{"formula": "rhombohedral RbSc₂AsS₂ (01-18) surface", "sg": "#166", "xc": "ML-r2SCAN", "ionization potential [eV]": 3.90}
{"formula": "PdCrIrO6", "sg": "P42nm", "xc": "ML-r2SCAN", "plasma frequency ωp [eV]": 0.75}